Q: What does ML-r²SCAN give for amorphous Si74Al19La7 oxide (remark: a learned potential made the glass)?
A: The energy of formation per atom is -3.0 eV atom⁻¹.

Q: What does ML-r²SCAN+D3 give for amorphous Ge19As11Ga12Se49Te9 (remark: a learned potential made the glass)?
A: The energy of formation per atom is -0.2 eV atom⁻¹.